Predictions of a model fitted to DFT.

Co₃IrTi₄ (R-3m)
functional: ML-r2SCAN
ΔE_f: -0.6 eV atom⁻¹

Cu₃O₁₅Se₄ (C2/c)
functional: ML-r2SCAN+U+rVV10
ΔE_f: -0.7 eV atom⁻¹

LiOH(001)/SrNb₂O₆(101)
functional: ML-r2SCAN+rVV10
remark: this method failed a lab check
interface separation energy: 0.6 J/m2

GeIn₄Sb₂Se (P4mm)
functional: ML-r2SCAN and r2SCAN+rVV10
ε_inf: 15